Output of a DFT surrogate for real and hypothetical materials.

* monoclinic Li5UPt2F16 [P21/m, no. 11]: ML-r²SCAN+U elastic constant (C13) 35 GPa
* monoclinic Ca2Zn2Sn3 [C2/m, no. 12]: ML-DFT (r2SCAN) elastic constant (C13) 30 GPa
* monoclinic N10F11MnO3 [P21/m, no. 11]: ML-r²SCAN+rVV10 elastic constant (C13) 10 GPa
* rhombohedral NbS2Te6 [R3, no. 146]: ML-r²SCAN+rVV10 elastic constant (C13) 10 GPa
* orthorhombic Ba2MgNb2Al [Ibam, no. 72]: ML-DFT (r2SCAN) elastic constant (C13) 14 GPa
* tetragonal Sr4La2In2NO [P4/mmm, no. 123]: ML-r²SCAN+rVV10 elastic constant (C13) 32 GPa
* orthorhombic Ti12CoCu3Ir2 [Pmm2, no. 25]: ML-DFT (r2SCAN) elastic constant (C13) 102 GPa
* orthorhombic La5FeSn2IrPd2 [Pmm2, no. 25]: ML-DFT (r2SCAN) elastic constant (C13) 51 GPa
* rhombohedral MgCo2NbO6 [R3, no. 146]: ML-r²SCAN+U elastic constant (C13) 116 GPa
* Ba2Li6Sn4Te9 [P-3m1]: ML-r²SCAN+rVV10 elastic constant (C13) 23 GPa
* trigonal Y2Lu10Bi3As2P3 [P-3m1, no. 164]: ML-r²SCAN+rVV10 elastic constant (C13) 45 GPa
* monoclinic KP4O8 [C2/m, no. 12]: ML-r²SCAN+U elastic constant (C13) 11 GPa
* orthorhombic Zr3Co4Ge2Si2 [Immm, no. 71]: ML-DFT (r2SCAN) elastic constant (C13) 92 GPa
* tetragonal Zr10CrAs5 [I422, no. 97]: ML-DFT (r2SCAN) elastic constant (C13) 70 GPa
* orthorhombic Ba3YO3Cl3 [Pnma, no. 62]: ML-DFT (r2SCAN) elastic constant (C13) 30 GPa
* monoclinic K3ScF6 [P21/c, no. 14]: ML-DFT (r2SCAN) elastic constant (C13) 26 GPa